## Sr$_2$Mg(OH)$_6$ [P2$_1$/c]
ML-r²SCAN shifted to the HSE06 gap results
absorption threshold for vertical transitions at α = 10 μm⁻¹: 7.38 eV

## RbHAsO$_3$F [P$\bar{1}$]
ML-r²SCAN shifted to the HSE06 gap results
absorption threshold for vertical transitions at α = 10 μm⁻¹: 7.18 eV

## Y$_3$Li$_3$ZrSe$_8$ [R$\bar{3}$m]
ML-r²SCAN+rVV10 shifted to the HSE06 gap results
absorption threshold for vertical transitions at α = 10 μm⁻¹: 2.88 eV

## Rb$_2$ReI$_6$ [Fm$\bar{3}$m]
ML-r²SCAN+rVV10 shifted to the HSE06 gap results
absorption threshold for vertical transitions at α = 10 μm⁻¹: 2.54 eV

## LaHfO$_3$F [Pc]
ML-r²SCAN shifted to the HSE06 gap results
absorption threshold for vertical transitions at α = 10 μm⁻¹: 6.65 eV

## Fr$_2$HI [R$\bar{3}$m]
ML-r²SCAN+rVV10 shifted to the HSE06 gap results
absorption threshold for vertical transitions at α = 10 μm⁻¹: 4.49 eV

## RbMn(VO$_4$)$_2$ [P$\bar{1}$]
ML-r²SCAN+U shifted to the HSE06 gap results
absorption threshold for vertical transitions at α = 10 μm⁻¹: 2.40 eV

## CsNa$_2$TlCl$_4$ [P2/m]
ML-r²SCAN+rVV10 shifted to the HSE06 gap results
absorption threshold for vertical transitions at α = 10 μm⁻¹: 5.26 eV

## Cu2InBTe4 [I-4]
ML-r²SCAN shifted to the HSE06 gap results
absorption threshold for vertical transitions at α = 10 μm⁻¹: 2.27 eV

## Bi$_{24}$P$_2$O$_{41}$ [P222]
ML-r²SCAN shifted to the HSE06 gap results
absorption threshold for vertical transitions at α = 10 μm⁻¹: 4.05 eV

## Hg$_3$(PO$_4$)Cl [P2$_1$3]
ML-r²SCAN shifted to the HSE06 gap results
absorption threshold for vertical transitions at α = 10 μm⁻¹: 3.84 eV

## Rb2FeCuH6 [C2]
ML-r²SCAN shifted to the HSE06 gap results
absorption threshold for vertical transitions at α = 10 μm⁻¹: 2.99 eV

## SrTeP$_2$O$_7$ [P2$_1$/c]
ML-r²SCAN shifted to the HSE06 gap results
absorption threshold for vertical transitions at α = 10 μm⁻¹: 5.70 eV

## C$_{15}$H$_{11}$Cl$_2$MnN$_3$ [C2/c]
ML-r²SCAN+rVV10 shifted to the HSE06 gap results
absorption threshold for vertical transitions at α = 10 μm⁻¹: 4.08 eV

## CH$_4$FCdRb$_3$O$_7$P$_2$ [P2$_1$/m]
ML-r²SCAN+rVV10 shifted to the HSE06 gap results
absorption threshold for vertical transitions at α = 10 μm⁻¹: 7.25 eV

## Sr$_6$YGa(BS$_3$)$_6$ [R$\bar{3}$]
ML-r²SCAN shifted to the HSE06 gap results
absorption threshold for vertical transitions at α = 10 μm⁻¹: 3.89 eV

## KNaCeBr6 [P-31c]
ML-r²SCAN+rVV10 shifted to the HSE06 gap results
absorption threshold for vertical transitions at α = 10 μm⁻¹: 2.91 eV

## La8Ti7Al2I26Br6 [P21/c]
ML-r²SCAN+U+rVV10 shifted to the HSE06 gap results
absorption threshold for vertical transitions at α = 10 μm⁻¹: 2.59 eV

## Ti$_6$SiCl$_{12}$ [P1]
ML-r²SCAN+U shifted to the HSE06 gap results
absorption threshold for vertical transitions at α = 10 μm⁻¹: 1.68 eV

## Cs$_6$Mn$_5$Tl$_4$O$_{10}$ [P1]
ML-r²SCAN+U shifted to the HSE06 gap results
absorption threshold for vertical transitions at α = 10 μm⁻¹: 2.36 eV

## Na$_4$FeNbTe$_2$O$_{12}$ [P$\bar{1}$]
ML-r²SCAN+U shifted to the HSE06 gap results
absorption threshold for vertical transitions at α = 10 μm⁻¹: 3.95 eV

## CaMgGeO$_4$ olivine
ML-r²SCAN shifted to the HSE06 gap results
absorption threshold for vertical transitions at α = 10 μm⁻¹: 6.37 eV

## Li3(N2H4)(BH4)3 [P21]
ML-r²SCAN shifted to the HSE06 gap results
absorption threshold for vertical transitions at α = 10 μm⁻¹: 8.10 eV

## SrHgF$_5$ [P2$_1$2$_1$2$_1$]
ML-r²SCAN+U shifted to the HSE06 gap results
absorption threshold for vertical transitions at α = 10 μm⁻¹: 2.40 eV